These calculated values have been blurred a little, so none is exact

approximate r2SCAN meta-GGA run on LaAlO3 [R-3c], Si migration by the interstitial mechanism, rhombohedral, charge +4 (remark: r2SCAN's barrier changed by +0.31 eV from the smaller supercell to the larger, so it may not be converged in the cell's size) finished: migration barrier in all three dimensions = 0.93 eV
approximate HSE06 hybrid DFT run on β-silicon nitride [P63/m], Ta_i migration, 2+ charge state, unpaired electrons: 3 finished: migration energy along [0 0 1] = 1.78 eV
approximate r2SCAN meta-GGA run on GeO2 [P3121], Pd migration by the interstitial mechanism, α-quartz, charge +2 finished: migration energy along [0 0 1] = 0.68 eV
approximate HSE06 hybrid DFT run on In2O3 [Ia-3], Au migration by the interstitial mechanism, bixbyite, charge +3 finished: migration barrier in all three dimensions = 1.76 eV
approximate r2SCAN meta-GGA run on rock-salt zirconium nitride [Fm-3m], vacancy-mediated W diffusion on the Zr sublattice (remark: The lowest form has the vacancy as far from the guest as the definition allows, so they may repel, and be kept together only by the definition) finished: migration barrier in all three dimensions = 3.73 eV
approximate r2SCAN meta-GGA run on Al2O3 [C2/m], C migration by the vacancy mechanism, θ-phase, on O's site, paired with a vacancy of O, charge 0 (remark: r2SCAN's barrier changed by +0.39 eV from the smaller supercell to the larger, so it may not be converged in the cell's size) finished: migration energy along [0 1 0] = 3.74 eV
approximate r2SCAN meta-GGA run on fluorite-type cobalt disilicide [Fm-3m], vacancy-mediated Au diffusion on the Co sublattice finished: migration barrier in all three dimensions = 2.89 eV
approximate r2SCAN meta-GGA run on zircon-type ZrSiO4 [I41/amd], Ge_i migration, neutral charge state finished: migration energy along [0 0 1] = 0.16 eV
approximate r2SCAN meta-GGA run on diamond-cubic germanium [Fd-3m], P_i migration, 1+ charge state finished: migration barrier in all three dimensions = 0.17 eV
approximate HSE06 hybrid DFT run on zinc-blende ZnTe [F-43m], Zr_i migration, 1+ charge state, unpaired electrons: 3 (remark: The search reached its limit of time before it had tried every likely hop, so a lower path is likelier than usual; If the spin changes on the way, to 1 unpaired electrons, the barrier in r2SCAN could be as low as 1.38 eV) finished: migration barrier in all three dimensions = 1.65 eV
approximate r2SCAN meta-GGA run on SrTiO3 [I4/mcm], S migration by the vacancy mechanism, tetragonal, on O's site, paired with a vacancy of O, charge +2 finished: migration barrier in all three dimensions = 1.1 eV
approximate r2SCAN meta-GGA run on bulk 2H-tungsten disulfide [P63/mmc], N_i migration, 1- charge state finished: Em in the (0 0 1) plane = 2.49 eV
approximate HSE06 hybrid DFT run on anatase titanium dioxide [I41/amd], B_i migration, 3+ charge state finished: migration barrier in all three dimensions = 0.86 eV
approximate HSE06 hybrid DFT run on bixbyite yttrium oxide [Ia-3], Ni_i migration, neutral charge state finished: migration barrier in all three dimensions = 1.64 eV
approximate r2SCAN meta-GGA run on rock-salt titanium carbide [Fm-3m], vacancy-mediated B diffusion on the C sublattice finished: migration barrier in all three dimensions = 2.54 eV
approximate r2SCAN meta-GGA run on wurtzite beryllium oxide [P63mc], Ag_i migration, 1+ charge state (remark: In r2SCAN a form with the displaced host atom further from the guest, or the host further rearranged, lies up to 0.2 eV below the lowest compact form) finished: Em in the (0 0 1) plane = 1.03 eV
approximate r2SCAN meta-GGA run on wurtzite zinc oxide [P63mc], vacancy-mediated S diffusion on the O sublattice, 2+ charge state finished: Em in the (0 0 1) plane = 2.22 eV
approximate r2SCAN meta-GGA run on Ta [Im-3m], In migration by the vacancy mechanism, bcc, on Ta's site, paired with a vacancy of Ta finished: migration barrier in all three dimensions = 1.43 eV
approximate r2SCAN meta-GGA run on ZrO2 [P21/c], Sb migration by the interstitial mechanism, monoclinic, charge +5 (remark: r2SCAN's barrier changed by -0.31 eV from the smaller supercell to the larger, so it may not be converged in the cell's size) finished: migration energy along [1 0 1] = 2.46 eV
approximate HSE06 hybrid DFT run on zinc-blende gallium arsenide [F-43m], vacancy-mediated Hf diffusion on the Ga sublattice, 2- charge state finished: migration barrier in all three dimensions = 2.55 eV
approximate r2SCAN meta-GGA run on wurtzite aluminum nitride [P63mc], Be_i migration, 2+ charge state (remark: The lowest form's or the saddle's largest moves, in the smaller cell and then in HSE06, add up to over 0.8 Å, so HSE06's value is less sure) finished: Em in the (0 0 1) plane = 1.26 eV
approximate r2SCAN meta-GGA run on 3C-silicon carbide [F-43m], Ge_i migration, neutral charge state finished: migration barrier in all three dimensions = 2.13 eV
approximate r2SCAN meta-GGA run on tetragonal tin monoxide [P4/nmm], Pt_i migration, neutral charge state finished: Em in the (0 0 1) plane = 0.38 eV
approximate HSE06 hybrid DFT run on ordered zinc-blende In0.5Ga0.5As [P-4m2], vacancy-mediated Sb diffusion on the As sublattice, 1+ charge state finished: migration barrier in all three dimensions = 2.65 eV